Estimates for ideal, clean interfaces

[ML-predicted r2SCAN+rVV10] ZrC(100) deposited on Pd7Se2(10-1): work of separation = 2.66 J/m2